Estimates, from a fitted model

For each compound: ML-estimated refractive index; ML-estimated Debye temperature θ_D [kelvins]; ML-estimated atomic volume Ω [Å³]
Rb4N0.9O0.1Cl is 1.84, 140, 35.3
MoCrRb2I2O12 is 1.99, 230, 16.35
YCsO2 is 1.92, 340, 18.43
Ba0.31Sr0.31Ca0.38Cl1.22F0.78 is 1.65, 280, 21.6
NaZn4SbO7 is 1.92, 430, 11.35
CsF4Tb (Fm-3m, No. 225) is 1.48, 240, 18.79
Sc3Si6N11 is 2.25, 850, 10.84
Ag2CaS2O8 is 1.69, 300, 13.15
TaBa2CrO6 is 2.21, 460, 13.33
ZrPb2F8 is 1.72, 250, 14.53
CdSrSi2O6 is 1.74, 470, 12.54
SiW2C10Cl2O10 is 1.74, 240, 18.47
CdGeBAs3 is 3.70, 300, 20.6
AlKS2 is 1.91, 260, 25.1
BiGeSe2I is 3.53, 160, 30.3
Cs2Ca2Cr3O12 is 1.81, 270, 17.58
CuBr2(H2O)2 is 1.82, 220, 13.76
Cd3TeAs2Pb3O14 is 2.01, 270, 15.02
NaSmCl4 is 1.70, 210, 26.1
Ba2AsBr is 2.55, 180, 38.3
NiBi0.17Mn0.83S3 is 3.41, 330, 17.12
BaZr0.6Ti0.4O3 is 2.22, 510, 13.91
VLa0.02Ce0.98O3 is 2.48, 470, 11.96
GaZr6Ba6K3N14 is 2.53, 320, 18.44
Ca2Rb2S3I12 is 2.22, 110, 40.4
CdNa4I6 is 1.83, 130, 35.7
Rb2Mn2Se3O12 is 1.69, 280, 15.51
Ga2ZrSrSi2O10 is 1.74, 490, 12.92
NH4MgCl3 is 1.60, 300, 14.65
InSb0.16As0.84 is 3.63, 240, 28.9
Ca2FeSi0.03Mo0.97O6 (P21/c, No. 14) is 1.79, 500, 11.54
In0.51Sn0.49Te is 4.03, 170, 31.3